Task: estimate the ML-r2SCAN+rVV10 result for cubic Ta(100)/tetragonal W5Si3(100) (remark: this method failed a lab check).
Answer: work of interfacial separation 4.03 J/m²

Task: estimate the ML-RPBE result for the (0001) face of hexagonal Hf2TiSe4O2 (#187).
Answer: H adsorption energy (RPBE) 0.45 eV

Task: estimate the ML-r2SCAN with HSE06 band edges result for Be on B's site in B (R-3m) (in the growth that favours it most) (remark: further charges may be stable).
Answer: midgap formation energy 1.02 eV

Task: estimate the ML-r²SCAN result for rhombohedral BeW6O12 (#148).
Answer: direction-averaged phonon thermal conductivity of the isotopically pure crystal at 300 K from the Boltzmann transport equation with r2SCAN 16.6 W/(m K)

Q: What does ML-r²SCAN give for triclinic Ta2NbTi9 (#1)?
A: The bulk modulus is 129 GPa.

Task: estimate the ML-r2SCAN+rVV10 result for V(110) on ReB2(11−20) (rhenium diboride structure) (remark: this method failed a lab check).
Answer: work of separation (WoS) 6.03 J/m²

Q: What does ML-r2SCAN on a learned potential's paths give for Pt hopping between interstitial positions in orthorhombic La2PtAg3 (#25) (path: the easiest)?
A: The activation energy for migration is 0.64 eV.

Q: What does ML-r2SCAN with HSE06 band edges give for the Pt5Ga3/β-Ga2O3(100) interface (remark: this method failed a lab check)?
A: The electron barrier height is 0.61 eV.

Q: What does ML-r²SCAN give for 61TeO2-39ZnO glass (mol%) (remark: a learned potential made the glass)?
A: The DC dielectric constant is 17.1.

Q: What does ML-r²SCAN give for TlNi3F7 (C2/m)?
A: The effective hole mass is 5.8 mₑ.

Task: estimate the ML-r2SCAN+U result for monoclinic LaW2O4 (#8).
Answer: effective mass of electrons 2.8 mₑ

Task: estimate the ML-r²SCAN result for the (20-21) face of hexagonal Mg3Fe2In3 (#189).
Answer: surface energy 0.83 J/m²

Q: What does ML-r2SCAN+rVV10 give for As41Bi53Si6 glass (remark: a learned potential made the glass)?
A: The mass per unit volume is 6.85 g cm⁻³.

Task: estimate the ML-r2SCAN with HSE06 band edges result for Sb on the Mg site in monoclinic Mg2Sb2AsSc3 (#5) (remark: further charges may be stable).
Answer: donor level (+1/0) above E_v 0.62 eV

Task: estimate the ML-r²SCAN result for the (102) face of orthorhombic Mg2InPN4 (#40).
Answer: ionisation energy 4.32 eV

Q: What does ML-HSE06+SOC give for the interface of Al0.3125Ga0.6875P0.8125Sb0.1875 with Al0.6875Ga0.3125As0.4375P0.5625 grown on Al0.75Ga0.25P(001) (remark: this method failed a lab check)?
A: The valence band offset E_v(Al0.3125Ga0.6875P0.8125Sb0.1875) − E_v(Al0.6875Ga0.3125As0.4375P0.5625) is 0.52 eV.

Task: estimate the ML-r²SCAN result for Al0.45Si0.42Ti0.07Y0.06O1.062N0.455 glass (remark: a learned potential made the glass).
Answer: predicted energy gap including band tails 2.45 eV

Task: estimate the ML-r²SCAN result for tetragonal Cs2RbIrO4 (#119).
Answer: effective hole mass 17.5 mₑ

Q: What does ML-r2SCAN+rVV10 with HSE06 band edges give for a film of cubic Ta3Al2C(100) on orthorhombic FeP2(001) (remark: this method failed a lab check)?
A: The electron barrier height is 0.74 eV.

Task: estimate the ML-r2SCAN with hybrid band edges result for InPO4 on a 4H-SiC substrate (remark: a learned potential made the glass; this method failed a lab check).
Answer: electron injection barrier 0.12 eV

Task: estimate the ML-r2SCAN+rVV10 with HSE06 band edges result for Ce(001) deposited on rutile-structured SiO2(100).
Answer: electron barrier height 2.14 eV

Task: estimate the ML-r2SCAN+rVV10 result for Zn(0001) deposited on Mo-terminated Mo2B(001) (remark: this method failed a lab check).
Answer: work of separation (WoS) 3.33 J/m²

Q: What does ML-r²SCAN give for the (011) face of orthorhombic Ti3Ta2MoB4 (#38)?
A: The surface energy is 3.25 J/m².

Task: estimate the ML-r2SCAN+rVV10 with HSE06 band edges result for a film of cubic YSb(100) on rhombohedral Th3N4(0001) (remark: this method failed a lab check).
Answer: electron barrier height 0.90 eV

Q: What does ML-r²SCAN give for monoclinic Ca2ZrB2O7 (#4)?
A: The predicted bandgap is 4.92 eV.

Task: estimate the ML-r²SCAN result for the (100) face of monoclinic Hf4ZrC4 (#12).
Answer: work function Φ 4.08 eV

Task: estimate the ML-r²SCAN result for monoclinic Sr10NbAlGe9Au5 (#12).
Answer: formation energy -0.70 eV/atom

Task: estimate the ML-r2SCAN with HSE06 band edges result for the LaCu2/AlGaSb2(110) interface (remark: this method failed a lab check).
Answer: electron barrier height 0.30 eV

Q: What does ML-GGA-PBEsol give for monoclinic Ti5MoGa2 (#12)?
A: The formation energy is -0.31 eV/atom.

Q: What does ML-r2SCAN+rVV10 with HSE06 band edges give for the rhombohedral Ba3P2O8(0001)/tetragonal Ca4Sb2O(001) interface, lattice match 2?
A: The valence band offset E_v(Ba3P2O8) − E_v(Ca4Sb2O) is -4.00 eV.

Task: estimate the ML-r2SCAN with HSE06 band edges result for the FeCo2Ga/O-terminated diamond(001) interface (remark: this method failed a lab check).
Answer: electron barrier height 3.35 eV

Task: estimate the ML-r2SCAN+rVV10 result for trigonal NiTiBr2 (#164).
Answer: formation energy -0.87 eV/atom